Al₃₂Sb₅₇Te₁₁ glass | ML-r2SCAN+rVV10 (remark: a learned potential made the glass) | density: 5.3 g/cm³
(P₂O₅)₀.₃₀₇(MgO)₀.₃₅₃(HfO₂)₀.₃₄ glass | ML-r2SCAN+rVV10 (remark: a learned potential made the glass) | density: 4.4 g/cm³
amorphous Co67Ti22B11 oxide | ML-r2SCAN+rVV10 (remark: a learned potential made the glass) | density: 4.7 g/cm³
glassy Fe₈₄Zr₇Co₅P₄ | ML-r²SCAN (remark: a learned potential made the glass) | density: 7.5 g/cm³
amorphous Zr80Y20 | ML-r²SCAN (remark: a learned potential made the glass) | density: 6.0 g/cm³
Hf₀.₉₄Si₀.₀₆O₀.₉₇₉N₀.₆₈ glass | ML-r2SCAN+rVV10 (remark: a learned potential made the glass) | density: 9.7 g/cm³
(SnO₂)₀.₆₀₅(Ga₂O₃)₀.₁₆₃(ZnO)₀.₂₃₃ glass | ML-r2SCAN+rVV10 (remark: a learned potential made the glass) | density: 6.2 g/cm³
(SiO₂)₀.₆₂₁(Al₂O₃)₀.₁₃(B₂O₃)₀.₁₁₂(CaO)₀.₁₃₇ glass | ML-r2SCAN+rVV10 (remark: a learned potential made the glass) | density: 2.4 g/cm³
amorphous Y84Hf9Si7 oxide | ML-r2SCAN+rVV10 (remark: a learned potential made the glass) | density: 5.4 g/cm³
Ga₇Sb₅Te₂₈S₆₀ glass | ML-r2SCAN+rVV10 (remark: a learned potential made the glass) | density: 3.8 g/cm³
(B₂O₃)₀.₃₈(TiO₂)₀.₅₉₂(Nb₂O₅)₀.₀₂₈ glass | ML-r2SCAN+rVV10 (remark: a learned potential made the glass) | density: 3.0 g/cm³
(SiO₂)₀.₆₃₄(BaO)₀.₂₉(Na₂O)₀.₀₇₅ glass | ML-r2SCAN+rVV10 (remark: a learned potential made the glass) | density: 3.5 g/cm³
Ga₉Te₇₄Se₁₇ glass | ML-r2SCAN+rVV10 (remark: a learned potential made the glass) | density: 5.5 g/cm³
melt-quenched amorphous B29.4Ti8.8O61.8 | ML-r2SCAN+rVV10 (remark: a learned potential made the glass) | density: 2.4 g/cm³
amorphous As14Ge12Si9Se65 | ML-r2SCAN+rVV10 (remark: a learned potential made the glass) | density: 4.0 g/cm³
Si0.62P0.21B0.12Zr0.05O2.04 glass | ML-r2SCAN+rVV10 (remark: a learned potential made the glass) | density: 2.4 g/cm³
Ge₃₂As₆Te₂₂Se₄₀ glass | ML-r2SCAN+rVV10 (remark: a learned potential made the glass) | density: 4.7 g/cm³
(TiO₂)₀.₇₂₆(La₂O₃)₀.₁₁₇(HfO₂)₀.₁₅₆ glass | ML-r2SCAN+rVV10 (remark: a learned potential made the glass) | density: 5.4 g/cm³
glassy Ti₆₉Ge₃₁ | ML-r²SCAN (remark: a learned potential made the glass) | density: 5.2 g/cm³
(SnO₂)₀.₆₁₇(In₂O₃)₀.₁₄₃(ZnO)₀.₂₄ glass | ML-r2SCAN+rVV10 (remark: a learned potential made the glass) | density: 6.5 g/cm³
amorphous Zr71Sr18Mg11 oxide | ML-r2SCAN+rVV10 (remark: a learned potential made the glass) | density: 5.0 g/cm³
(SiO₂)₀.₆₉₆(ZrO₂)₀.₂₁₇(B₂O₃)₀.₀₈₇ glass | ML-r2SCAN+rVV10 (remark: a learned potential made the glass) | density: 2.7 g/cm³
(In₂O₃)₀.₄₅(Y₂O₃)₀.₃₃(Nb₂O₅)₀.₂₂ glass | ML-r2SCAN+rVV10 (remark: a learned potential made the glass) | density: 5.9 g/cm³
amorphous Zn63Mg14Ga12In11 oxide | ML-r2SCAN+rVV10 (remark: a learned potential made the glass) | density: 5.4 g/cm³